Machine-learning estimates, not calculations

When a TiB(101)/ScS(100) junction is calculated with surrogate r2SCAN+rVV10, the ideal work of separation is 2.41 J/m2.
We ran surrogate r2SCAN+rVV10 on a CoSn(20-21)/Sr$_{2}$PdO$_{3}$(001) junction (remark: this method failed a lab check: work of separation) and found that its ideal work of separation is 0.8 J/m2.
We ran surrogate r2SCAN+rVV10 on P4/mmm NbIr(100) on Pnnm FeSe2(101) (remark: this method failed a lab check: work of separation) and found that its ideal work of separation is 2.79 J/m2.
We ran surrogate r2SCAN+rVV10 on Imm2 Cu2SnTe3(121) on R-3m AgScO2(0001) (remark: this method failed a lab check: work of separation) and found that its ideal work of separation is 1.48 J/m2.
When a HfIr$_{3}$(111)/V$_{2}$AlC(0001) junction is calculated with surrogate r2SCAN+rVV10, the ideal work of separation is 6.59 J/m2.
We ran surrogate r2SCAN+rVV10 on P63/mmc Cr2AlC(10-10) on P-3m1 Sb2Te(0001) and found that its ideal work of separation is 0.95 J/m2.
When Fd-3m Si(100) on Pa-3 SrN2O6(100) is calculated with surrogate r2SCAN+rVV10, the ideal work of separation is 1.58 J/m2.
When a HfS$_{2}$(0001)/Cu$_{2}$CdSiSe$_{4}$(110) junction is calculated with surrogate r2SCAN+rVV10, the ideal work of separation is 0.23 J/m2.
When the orthorhombic perovskite-type NaTaO$_{3}$(001)–Mo(110) interface is calculated with surrogate r2SCAN+rVV10 (remark: this method failed a lab check: a work of adhesion's change between two substrates), the ideal work of separation is 1.89 J/m2.
When a tetragonal MoO$_{2}$(100)/Ge(100) junction is calculated with surrogate r2SCAN+rVV10 (remark: this method failed a lab check: work of separation), the ideal work of separation is 1.17 J/m2.
We ran surrogate r2SCAN+rVV10 on a LiGa(100)/ZnFe$_{2}$O$_{4}$(100) junction (remark: this method failed a lab check: work of separation) and found that its ideal work of separation is 2.48 J/m2.
When a LiPd(10-11)/YCo$_{5}$(10-10) junction is calculated with surrogate r2SCAN+rVV10, the ideal work of separation is 2.93 J/m2.